According to ML-r²SCAN, Ca₃SiPt₂Au₅ [Fdd2, orthorhombic] has a predicted E_gap of 0.00 eV. According to ML-r2SCAN+rVV10, a BaF₂ (111)/cubic HfO₂ (111) junction (remark: this method failed a lab check) has a separation work of 0.85 J/m2. At the ML-r2SCAN with HSE06's shift level, a-HfBiON (32.4 at.% Hf, 7.1 at.% Bi, 30.9 at.% O and 29.7 at.% N) (remark: a learned potential made the glass; this method failed a lab check) shows a predicted Tauc gap of 2.91 eV. According to ML-r2SCAN+rVV10, a neutral vacant Fr site in Fr₃SSe [P-6, hexagonal] (Fr-rich conditions) has an energy of formation of 2.50 eV. According to ML-r2SCAN+rVV10 with HSE06 band edges, an Al (001) coating on ZrSiO₄ (101) (zircon type) has an n-type Schottky barrier height of 2.01 eV. At the ML-r²SCAN level, VSc₃C₂Sb₂ [P3m1, trigonal] shows a bulk modulus K of 113 GPa. According to an ML model of the study of adsorption in HSE06 (starting from r2SCAN's structures), a K₂Rh₆B₈Br₃(001) slab [P-1, triclinic] has a S adsorption energy (HSE06) of 0.11 eV. According to ML-r2SCAN+rVV10, C₁₀H₁₃Cl₂TaO₄ [P-1, triclinic] has an effective mass of holes of 9.6 m_e. According to an ML model of the study of a defect (r2SCAN+rVV10, against HSE06's band edges), an interstitial H atom in calcium cadmium antimonide (CaCd₂Sb₂) [P-3m1, trigonal] (remark: further charges may be stable) has a mid-gap defect formation energy in the most favourable chemical-potential limit of 1.56 eV. At the ML-HSE06 + spin-orbit coupling level, the interface of In₀.₁₂₅Al₀.₃₇₅Ga₀.₅As₀.₆₂₅P₀.₃₇₅ with In₀.₁₈₇₅Ga₀.₈₁₂₅As₀.₁₈₇₅P₀.₈₁₂₅, pseudomorphic on In₀.₄₉Ga₀.₅₁As(001) (remark: this method failed a lab check) shows a conduction band offset ΔEc (positive if lower in In₀.₁₂₅Al₀.₃₇₅Ga₀.₅As₀.₆₂₅P₀.₃₇₅) of -0.17 eV. At the ML-r²SCAN level, the Co-Pd-Au compound CoPd₂Au [P-6m2, hexagonal] shows a bulk modulus K of 174 GPa. According to ML-r²SCAN, the Ti-Nb compound Ti₂Nb [I4/mmm, tetragonal] has a formation energy per atom of 0.09 eV per atom.